Estimates, from a fitted model

# ML-estimated electron affinity χ [eV]; ML-estimated bandgap [electronvolts]; ML-estimated volume per atom [Å³]; ML-estimated enthalpy of formation from the elements [eV/atom]; ML-estimated elastic modulus E [GPa]
F: 4.4, 6.13, 15.2, -0.22, 9
GeH6CNCl3: 2.9, 4.28, 14.3, -0.51, 13
Na4MgC6N6O6 [P-31c, No. 163]: 1.1, 5.12, 12.9, -1.0, 39
CsHf3HgS3N3: 2.9, 2.10, 20, -1.5, 90
BrCa3CdH4N3O: 2.1, 3.41, 14.3, -1.2, 55
TlCdErTe3: 3.0, 1.22, 32, -0.9, 42
CsSr0.98Tm0.02Cl1.16Br1.84: 1.0, 6.70, 37, -2.5, 24
Ne0.6Hg0.4: 2.4, 5.07, 22, -0.28, 14
Sn1.02Ge0.94O0.879S2.051Se0.1: 3.9, 2.37, 23, -0.79, 39
CH6NSiCl3: 1.9, 5.86, 14.7, -0.66, 12
SrB1.2O4.8: 1.7, 5.08, 12.1, -2.1, 69
La2HgSe4: 3.9, 1.54, 28, -1.7, 61
SbP: 4.2, 0.82, 24, -0.04, 69
S0.73Pb1.27N2: 3.5, 1.69, 18.1, 0.27, 56
BeBr2Cl9Rb3Sn3: 2.8, 3.58, 31, -1.5, 17
Zn2S: 3.7, 1.95, 18.9, -0.54, 74
K3Rb8Te6: 1.1, 2.77, 47, -1.2, 15
CsCu: 1.7, 2.35, 42, 0.10, 11
Cs9Zn2Cl13: 0.71, 6.53, 35, -2.1, 18
CH6NGeBr3: 3.3, 2.85, 16.2, -0.43, 13
CdHg4C6S6Cl4N6: 3.5, 3.35, 21, -0.04, 20
Sr3As2 [P42/nmc]: 2.1, 1.12, 33, -1.2, 48
CH6OBiCl3 [Pc, No. 7]: 3.4, 3.21, 14.9, -0.62, 15
CH6NIrCl3: 3.5, 3.08, 13.1, -0.51, 18